Estimates, from a fitted model

# ML-estimated Debye θ [kelvin]; ML-estimated melting point [K]; ML-estimated enthalpy of formation [eV per atom]
CuH12P6S2N4Mn 297, 598, -0.25
Ti3Si 436, 1998, -0.52
Ta0.88Hf0.12 242, 2953, -0.04
P4/nmm ZrAs1.58Se0.3705S0.0195 354, 1726, -1.1
Fe3Rh 373, 1643, -0.08
RbFeW2O8 256, 1342, -2.1
Sr3Y7Cr6CuNi4 244, 1119, -0.09
PrBe13 890, 1961, -0.15
EuMg2Co 226, 885, -0.10
Pr3Sn13Pd4 217, 1088, -0.62
TlCdClO4 199, 785, -0.67
ReOS 421, 1766, -1.0
ZrZnSb2Pd2 250, 1323, -0.71
Ta0.5Co0.5 334, 2042, -0.23
I15Ir2S15 125, 481, -0.06
Im-3m MnTaTi 325, 1925, -0.13
Fe3SnSb2O4 290, 1216, -1.1
NbSiN 671, 2144, -0.9
TaSe1.5S0.5 203, 1528, -1.0
DyPtSb 254, 2002, -1.3
Pb0.45Sn0.4Se0.6Te0.55 (Fm-3m, no. 225) 154, 926, -0.39
YbSbPd2 182, 1559, -0.9
Sc6Ni6C 363, 1423, -0.53
PrNi2GeP 378, 1624, -0.9